A fitted model's guesses for materials that may not exist (not first-principles results).

When GaAs2 (P21/c) is calculated with ML-DFT-r2SCAN, the universal anisotropy index A^U is 0.6. We ran ML-DFT-r2SCAN on MnGa3Cu4BPt3Au4 (P4/mmm) and found that its universal anisotropy index A^U is 1.6. When C18H36I20N4 (Cmmm) is calculated with ML-r2SCAN+rVV10, the universal anisotropy index A^U is 2.0. We ran ML-DFT-r2SCAN on Sr10As7Pd7O44 (Cmmm) and found that its universal anisotropy index A^U is 0.4. When Bi2Ba2O5 (P4/mmm) is calculated with ML-DFT-r2SCAN, the universal anisotropy index A^U is 2.3. We ran ML-DFT-r2SCAN on CsNa6B2O6F (Pnma) and found that its universal anisotropy index A^U is 0.3. We ran ML-DFT-r2SCAN on HfY2BaAs4 (P2/m) and found that its universal anisotropy index A^U is 0.6. When ZnAsPt14 (Amm2) is calculated with ML-DFT-r2SCAN, the universal anisotropy index A^U is 0.6. When K2ZrBr6O18 (R-3) is calculated with ML-DFT-r2SCAN, the universal anisotropy index A^U is 0.5. When SrMg(SnO3)2 (P-31c) is calculated with ML-DFT-r2SCAN, the universal anisotropy index A^U is 0.8. When SnP2 (Pa-3) is calculated with ML-DFT-r2SCAN, the universal anisotropy index A^U is 0.16. We ran ML-r2SCAN+U on Sc7Al9O24 (P1) and found that its universal anisotropy index A^U is 0.19. We ran ML-DFT-r2SCAN on Ta5FeTe (P4/mmm) and found that its universal anisotropy index A^U is 1.3. We ran ML-r2SCAN+U on Ba5V5O14 (C2/m) and found that its universal anisotropy index A^U is 0.4. When RuCoP (Cmm2) is calculated with ML-DFT-r2SCAN, the universal anisotropy index A^U is 0.20. When Hf2SiGe (Pmm2) is calculated with ML-DFT-r2SCAN, the universal anisotropy index A^U is 0.9. When AuNb4BN2 (P-6m2) is calculated with ML-DFT-r2SCAN, the universal anisotropy index A^U is 0.14. When SnAl2CuBa (I4mm) is calculated with ML-DFT-r2SCAN, the universal anisotropy index A^U is 0.3. When orthorhombic dicalcium stannide is calculated with ML-DFT-r2SCAN, the universal anisotropy index A^U is 0.4. We ran ML-DFT-r2SCAN on Ru12Ni3Ga6Zn2Mg (Cm) and found that its universal anisotropy index A^U is 0.4. We ran ML-r2SCAN+rVV10 on AuAgO2 (C2/c) and found that its universal anisotropy index A^U is 5. When La4Sn5Si2 (P2/m) is calculated with ML-DFT-r2SCAN, the universal anisotropy index A^U is 0.5. We ran ML-DFT-r2SCAN on KYH2As2O8 (C2/c) and found that its universal anisotropy index A^U is 0.8. When MnRu3Bi2 (P-1) is calculated with ML-DFT-r2SCAN, the universal anisotropy index A^U is 2.0. We ran ML-DFT-r2SCAN on PdMo3Co15Cr9 (P4/mbm) and found that its universal anisotropy index A^U is 0.7. We ran ML-DFT-r2SCAN on Ho2MoGe2 (C2/m) and found that its universal anisotropy index A^U is 0.3. When RuSn2AlY4 (R-3m) is calculated with ML-DFT-r2SCAN, the universal anisotropy index A^U is 3. When CuScPbSe3 (Pnma) is calculated with ML-DFT-r2SCAN, the universal anisotropy index A^U is 0.6. We ran ML-DFT-r2SCAN on ZnPd5P (P4/mmm) and found that its universal anisotropy index A^U is 0.6. When In4PtCu (P4/mmm) is calculated with ML-DFT-r2SCAN, the universal anisotropy index A^U is 0.05. We ran ML-r2SCAN+rVV10 on PdY2Te (Cmcm) and found that its universal anisotropy index A^U is 1.0. When sodium triniobate (Ibam) is calculated with ML-DFT-r2SCAN, the universal anisotropy index A^U is 3.